Machine-learning estimates, not calculations

Compound & Theory & Work of separation [J m-2] \\
\hline
CuAl$_{2}$(110) on a β-Co(100) substrate & ML-estimated r2SCAN+rVV10 & 4.02 \\